Learned estimates of DFT results for materials that may not exist (not first-principles results).

Formula  Symmetry  System  Functional  ΔE$_f$ [eV]
Ba$_2$MoO$_8$Te  P2, no. 3  neutral vacancy on the oxygen sublattice, O-rich conditions  ML-DFT (r2SCAN)  1.67
C$_8$InTi$_7$  Fm-3m, no. 225  neutral vacancy on the carbon sublattice, C-rich conditions  ML-DFT (r2SCAN)  -0.50
Hf$_2$N$_3$Ta$_2$  I4/mmm, no. 139  neutral vacancy on the nitrogen sublattice, N-rich conditions  ML-DFT (r2SCAN)  2.70
AlCa$_2$Fe$_2$Pt$_2$Si$_4$  Cmmm, no. 65  neutral vacancy on the silicon sublattice, Si-rich conditions  ML-DFT (r2SCAN)  1.80
S$_2$Sc$_2$Se  Immm, no. 71  neutral vacancy on the scandium sublattice, Sc-rich conditions  ML-DFT (r2SCAN)  8.23
Ge$_3$Pr$_2$Zn$_6$  P-62m, no. 189  neutral vacancy on the praseodymium sublattice, Pr-rich conditions  ML-DFT (r2SCAN)  3.43
TaFeB4  P6/mmm  neutral B vacancy, B-rich  ML-DFT (r2SCAN)  0.24
AlCe$_3$N$_4$  C2/m, no. 12  neutral vacancy on the nitrogen sublattice, N-rich conditions  ML-DFT (r2SCAN)  3.08
C$_2$H$_6$BaN$_8$Se$_4$  C2/c, no. 15  neutral vacancy on the barium sublattice, Ba-rich conditions  ML-r2SCAN+rVV10  7.91
Ca$_3$Ni$_2$O$_{21}$P$_6$V  P-1, no. 2  neutral vacancy on the oxygen sublattice, O-rich conditions  ML-r2SCAN+U  4.64
Al$_2$BaGe$_2$O$_8$  C2/c, no. 15  neutral vacancy on the aluminum sublattice, Al-rich conditions  ML-DFT (r2SCAN)  13.11
Mg$_4$S$_2$Sn$_3$Te$_5$  C222, no. 21  neutral vacancy on the magnesium sublattice, Mg-rich conditions  ML-r2SCAN+rVV10  2.97
Ni4SnTi3O12  I4mm  neutral Ti vacancy, Ti-rich  ML-DFT (r2SCAN)  13.22
CoMnSi  Pnma, no. 62  neutral vacancy on the cobalt sublattice, Co-rich conditions  ML-DFT (r2SCAN)  1.74
copper thiophosphate  I-42m, no. 121  neutral vacancy on the copper sublattice, Cu-rich conditions  ML-DFT (r2SCAN)  0.21
barium metavanadate  C2/c, no. 15  neutral vacancy on the oxygen sublattice, O-rich conditions  ML-r2SCAN+U  3.59
Co$_6$MgO$_{16}$Zn$_4$  Cm, no. 8  neutral vacancy on the oxygen sublattice, O-rich conditions  ML-r2SCAN+U  1.51
Ca$_2$MoO$_6$Sr  P2$_1$/c, no. 14  neutral vacancy on the calcium sublattice, Ca-rich conditions  ML-DFT (r2SCAN)  8.65
Ba3Pt2Sn2Sb4  C2/m  neutral Ba vacancy, Ba-rich  ML-DFT (r2SCAN)  3.82
NiS$_6$Ti$_3$  R-3, no. 148  neutral vacancy on the sulfur sublattice, S-rich conditions  ML-DFT (r2SCAN)  2.67
In6Te7  P21/m  neutral In vacancy, In-rich  ML-DFT (r2SCAN)  0.31
La4GeTe7  P-3m1  neutral Ge vacancy, Ge-rich  ML-r2SCAN+rVV10  0.70
CaPd2Sb2  I4/mmm  neutral Ca vacancy, Ca-rich  ML-DFT (r2SCAN)  3.00
Fe$_5$GeW$_2$Zr$_2$  P4/mbm, no. 127  neutral vacancy on the germanium sublattice, Ge-rich conditions  ML-DFT (r2SCAN)  2.78